A fitted model's guesses for known or invented materials (not simulated directly)

[ML-DFT (r2SCAN)] SrBa₃Sn₂ intermetallic (space group Pmc2₁): atomization energy per atom = 3.14 eV atom⁻¹
[ML-DFT (r2SCAN)] Y₆As₂P₃S (space group C2/m): atomization energy per atom = 5.61 eV atom⁻¹
[ML-r2SCAN+rVV10] potassium protactinium arsenide KPaAs₂ (space group R3̄m): atomization energy per atom = 4.47 eV atom⁻¹
[ML-DFT (r2SCAN)] silver palladium antimonide Ag₉Pd₂Sb (space group P4/mmm): atomization energy per atom = 3.07 eV atom⁻¹
[ML-DFT (r2SCAN)] Y2CuSnO6 (space group P21/m): atomization energy per atom = 5.89 eV atom⁻¹
[ML-DFT (r2SCAN)] mercury cadmium sulfide HgCd₄S₅ (space group R3m): atomization energy per atom = 2.62 eV atom⁻¹
[ML-r2SCAN+rVV10] sodium lithium uranium selenide Na₂LiU₃Se₆ (space group C2/m): atomization energy per atom = 4.72 eV atom⁻¹
[ML-r2SCAN+rVV10] LiCa2Mo6S10 (space group P4mm): atomization energy per atom = 4.99 eV atom⁻¹
[ML-DFT (r2SCAN)] titanium palladium oxide TiPd₇O₁₆ (space group Immm): atomization energy per atom = 4.09 eV atom⁻¹
[ML-DFT (r2SCAN)] titanium iron cobalt germanide Ti₃Fe₆Co₉Ge₇ (space group I4mm): atomization energy per atom = 4.73 eV atom⁻¹
[ML-DFT (r2SCAN)] Zr₆CoGa₂ intermetallic (space group P6̄2m): atomization energy per atom = 5.40 eV atom⁻¹
[ML-DFT (r2SCAN)] Sr24Ta8O43 (space group P1): atomization energy per atom = 6.21 eV atom⁻¹